ML estimates for real and hypothetical materials

Compound  Symmetry  Theory  Remark  Result
trigonal Pr<sub>2</sub>O<sub>2</sub>S(0001) covered by cubic BaF<sub>2</sub>(111)  -  ML-r2SCAN+rVV10 with HSE06 band edges  4f levels left out  band offset VBM(BaF<sub>2</sub>) − VBM(Pr<sub>2</sub>O<sub>2</sub>S) -3.98 eV
LaDySc2TeO8  Pmc21  ML-DFT-r2SCAN  -  bulk modulus 143 GPa
cubic ErSb(100)/tetragonal CoSn<sub>2</sub>(101)  -  ML-r2SCAN+rVV10  this method failed a lab check  interfacial work of separation 0.98 J m⁻²
MgSb<sub>4</sub>Sc<sub>4</sub>Te  Immm  ML-r2SCAN+rVV10  -  rigidity modulus 39.5 GPa